Estimates, from a fitted model

# ML-estimated formation energy [eV/atom]; ML-estimated melting temperature T_m [K]; ML-estimated bulk modulus [GPa]
Gd₄B₂Ir₄O₁₇, -2.36 1700 171
Cu₂VO₃(PO₄), -1.87 1200 72
Fe₂Si₂O₇, -2.46 1500 125
Be₀.₈₅Fe₀.₁₅PO₅.₅H₄, -1.82 720 40.2
As₂Na₉Ni₂P₃Sr, -0.55 1100 33.1
ScNi₃ (Fm-3m, No. 225), -0.43 1600 148
Nd₂Ho₂SO₅, -3.72 2300 130
Hf3Si, -0.60 2300 135
Si₂HgF₁₀, -2.94 510 27.6
Na2SnF6, -2.92 980 31.3
MgClF (P4/nmm, No. 129), -3.04 1100 53
Ba₆Tm₂Sn₄O₁₇, -2.93 2200 146
GdPt₅, -0.58 2200 195
F₆GeMn₂, -2.68 920 61
La₂Eu₂Al₂O₉, -3.61 2200 149
SbIn₃S₇, -0.55 1100 29.4